Output of a DFT surrogate for real and hypothetical materials (not first-principles results).

[ML-r2SCAN] CaFeLaO6Ti (P2_1, no. 4), v_{O}× center: change of the net moment by a vacancy = 0.011 μB
[ML-r2SCAN+U] Al6Mg6O20SrTi2 (R-3, no. 148), v_{O}× center: change of the net moment by a vacancy = 0.002 μB
[ML-r2SCAN] Al2Ca5 (Cccm, no. 66), v_{Ca}× center: change of the net moment by a vacancy = 0.008 μB
[ML-r2SCAN+rVV10] AgSbSe2 (R-3), neutral Sb vacancy: change of the net moment by a vacancy = 0.787 μB
[ML-r2SCAN] Sr4Sn4PtAu3 (Pm), neutral Sr vacancy: change of the net moment by a vacancy = 0.000 μB
[ML-r2SCAN+rVV10] Mg2CuTe2 (I-42d), neutral Mg vacancy: change of the net moment by a vacancy = -0.002 μB
[ML-r2SCAN+rVV10] BaBiCu (P6_3/mmc, no. 194), v_{Bi}× center: change of the net moment by a vacancy = 0.002 μB
[ML-r2SCAN+rVV10] Be4KP3 (Cmcm, no. 63), v_{K}× center: change of the net moment by a vacancy = 0.014 μB